Q: What does ML-r²SCAN+U shifted to the HSE06 gap give for CrRbNa$_{2}$F$_{6}$ (space group #12)?
A: The refractive index at 589 nm is 1.4.

Q: What does ML-r²SCAN+U shifted to the HSE06 gap give for TiCoMnO$_{4}$ (space group #62)?
A: The refractive index at 589 nm is 2.4.

Task: estimate the ML-r²SCAN+rVV10 shifted to the HSE06 gap result for P$_{3}$H$_{7}$NS (space group #19).
Answer: refractive index at 589 nm 1.9

Q: What does ML-r²SCAN shifted to the HSE06 gap give for Sn$_{3}$K$_{2}$O$_{7}$ (space group #62)?
A: The refractive index at 589 nm is 1.8.

Q: What does ML-r²SCAN+rVV10 shifted to the HSE06 gap give for BaSrZnSb2 (space group Cmc21)?
A: The refractive index at 589 nm is 4.1.

Task: estimate the ML-r²SCAN shifted to the HSE06 gap result for lithium hexafluorohafnate (space group #164).
Answer: refractive index at 589 nm 1.5

Q: What does ML-r²SCAN+rVV10 shifted to the HSE06 gap give for AlZnCuSe$_{3}$ (space group #8)?
A: The refractive index at 589 nm is 2.7.

Task: estimate the ML-r²SCAN+rVV10 shifted to the HSE06 gap result for In6AgHg3I24Br (space group C2/m).
Answer: refractive index at 589 nm 2.4